Output of a DFT surrogate for known or invented materials (not calculations)

Task: estimate the ML-r²SCAN+rVV10 result for a stack of two FeI$_2$ monolayers (remark: this method failed a lab check).
Answer: work of separation 0.216 J/m^2

Q: What does ML-r²SCAN+rVV10 give for a stack of two TiSe$_2$ monolayers (remark: this method failed a lab check)?
A: The work of separation is 0.329 J/m^2.

Task: estimate the ML-r²SCAN+rVV10 result for bilayer TaSe2 (group 160) (remark: this method failed a lab check).
Answer: work of separation 0.359 J/m^2

Task: estimate the ML-r²SCAN+rVV10 result for bilayer Ta2ZnSe6 (remark: this method failed a lab check).
Answer: work of separation 0.320 J/m^2

Q: What does ML-r²SCAN+rVV10 give for a stack of two GeSrSe$_4$ monolayers (remark: this method failed a lab check)?
A: The work of separation is 0.305 J/m^2.

Task: estimate the ML-r²SCAN+rVV10 result for a stack of two NiBr$_2$ monolayers (remark: this method failed a lab check).
Answer: work of separation 0.220 J/m^2

Q: What does ML-r²SCAN+rVV10 give for a stack of two Pd$_5$InI$_2$ monolayers (remark: this method failed a lab check)?
A: The work of separation is 0.408 J/m^2.

Task: estimate the ML-r²SCAN+rVV10 result for bilayer SrAs2O4 (remark: this method failed a lab check).
Answer: work of separation 0.298 J/m^2

Task: estimate the ML-r²SCAN+rVV10 result for bilayer Pt2TlSe3 (remark: this method failed a lab check).
Answer: work of separation 0.478 J/m^2

Task: estimate the ML-r²SCAN+rVV10 result for a stack of two SnTe$_2$ monolayers (remark: this method failed a lab check).
Answer: work of separation 0.323 J/m^2

Q: What does ML-r²SCAN+rVV10 give for a stack of two GeH monolayers (remark: this method failed a lab check)?
A: The work of separation is 0.219 J/m^2.

Q: What does ML-r²SCAN+rVV10 give for bilayer V2Te5 (remark: this method failed a lab check)?
A: The work of separation is 0.350 J/m^2.

Task: estimate the ML-r²SCAN+rVV10 result for bilayer Co3IrSe8 (remark: this method failed a lab check).
Answer: work of separation 0.654 J/m^2

Q: What does ML-r²SCAN+rVV10 give for a stack of two LaOI monolayers (remark: this method failed a lab check)?
A: The work of separation is 0.257 J/m^2.

Q: What does ML-r²SCAN+rVV10 give for a stack of two Ni(OH)$_2$ monolayers (remark: this method failed a lab check)?
A: The work of separation is 0.643 J/m^2.

Task: estimate the ML-r²SCAN+rVV10 result for a stack of two CuTe$_2$Br monolayers (remark: this method failed a lab check).
Answer: work of separation 0.314 J/m^2

Task: estimate the ML-r²SCAN+rVV10 result for a stack of two NbNi$_2$Se$_2$ monolayers (remark: this method failed a lab check).
Answer: work of separation 0.378 J/m^2

Task: estimate the ML-r²SCAN+rVV10 result for a stack of two Zr$_5$P$_2$Te$_4$ monolayers (remark: this method failed a lab check).
Answer: work of separation 0.381 J/m^2

Q: What does ML-r²SCAN+rVV10 give for a stack of two TaSe$_3$ monolayers (remark: this method failed a lab check)?
A: The work of separation is 0.381 J/m^2.

Task: estimate the ML-r²SCAN+rVV10 result for bilayer TaNiTe5 (remark: this method failed a lab check).
Answer: work of separation 0.347 J/m^2

Q: What does ML-r²SCAN+rVV10 give for a stack of two TeAs monolayers (remark: this method failed a lab check)?
A: The work of separation is 0.346 J/m^2.

Q: What does ML-r²SCAN+rVV10 give for a stack of two HfS monolayers (remark: this method failed a lab check)?
A: The work of separation is 0.520 J/m^2.

Task: estimate the ML-r²SCAN+rVV10 result for bilayer Ag2IF(H2O) (remark: this method failed a lab check).
Answer: work of separation 0.568 J/m^2

Task: estimate the ML-r²SCAN+rVV10 result for a stack of two Pt$_2$TlS$_3$ monolayers (remark: this method failed a lab check).
Answer: work of separation 0.486 J/m^2